Estimates from a network trained on simulations for known or invented materials (not first-principles results):

We ran ML-r2SCAN on MnPdDy (P-62m, no. 189) and found that its wavelength of the dip in reflectivity is 449 nm.